AcYBi2Te2O4 (C2/c, #15) | ML-r2SCAN+rVV10 shifted to the HSE06 gap | estimated onset above band gap 0.258 eV
Rb2CaPbSb2 (Ibam, #72) | ML-r2SCAN+rVV10 shifted to the HSE06 gap | estimated onset above band gap 0.249 eV